Rough figures, taken from calculations and perturbed at random.

For reference, the approximate HSE E_seg (relative to bulk InP) for O in place of As or P at the interface of In0.5Al0.5As on InP(001) (1.43×10¹⁴ per cm²) is -0.3 eV.
Applied to zinc interstitial migration in hexagonal La2O3 (#164, q=+2) (remark: The lowest form's or the saddle's largest moves, in the smaller cell and then in HSE06, add up to over 0.8 Å, so HSE06's value is less sure), approximate HSE gives the ΔEm for migration in the (0 0 1) plane as about 0.69 eV.
Entry for monolayer MoTe2 on Tl(0001) (remark: this method failed a lab check: a barrier's change between two contacts, against spectra): approximate r2SCAN+rVV10 with HSE06 band edges electron injection barrier = 0.48 eV.
The separation work obtained with approximate r2SCAN+rVV10 for the Ta2N(10-10)/HfN(100) interface is 3.32 J/m2.
Turning to vacancy-mediated silver diffusion on the tungsten sublattice in bcc W (#229), the approximate r²SCAN highest transition state energy for dopant hopping amounts to 1.4 eV.
Estimated minimum segregation energy for Hf dissolved in Ta at 800 K (approximate r²SCAN): about -0.7 eV.
In this work, the (2+/1+) level relative to the valence band maximum for a V_F-O_F pair in CaF2 (#225) (remark: the host may rearrange around O_F–v_F(+2)) at the approximate PBE0 level is about 2.00 eV.
The approximate r2SCAN+rVV10 with HSE06 band edges hole injection barrier for Fd-3m YIr2(111) on Pnma BaCO3(100) (remark: this method failed a lab check: a barrier's change between two metals on one substrate) is 4.59 eV.
Result for a C_i-Mg_Si pair in 4H-SiC (remark: Mg_Si–C_i can rearrange into a lower defect), approximate HSE level, complex binding energy (neutral pair from neutral constituents, positive if bound): about 3.2 eV.
The approximate HSE data give the metastable (3+/2+) level's depth below the conduction band minimum for a N_O-Ge_Zr pair in monoclinic ZrO2 (#14) as about 3.51 eV.
The approximate HSE functional places the E_seg (relative to bulk AlN) for a substitutional Si impurity (Al or Ga site) at the AlN/GaN(0001) interface (incorporated dose: 2.85x10^14 at/cm2) at -0.4 eV.
Using approximate HSE, we find that the metastable (0/1-) level's depth below the conduction band minimum for a V_Zr-F_O pair in monoclinic ZrO2 (remark: the host may rearrange around F_O–v_Zr(0); F_O–v_Zr can rearrange into a lower defect) is about 3.33 eV.
The table lists the approximate HSE06 with spin–orbit coupling hole barrier from AlSb into Al0.5625Ga0.4375Sb for AlSb/Al0.5625Ga0.4375Sb on InAs(001) as about -0.2 eV.
In the case of a Mg_B center in cubic BN, the (0/1-) level's depth below the conduction band minimum from approximate HSE is 4.33 eV.
At the approximate HSE level, the metastable (3+/2+) level's depth below the conduction band minimum for a H_i-V_O pair in ordered Hf0.5Zr0.5O2 (#7, atomically ordered alloy) is 1.86 eV.
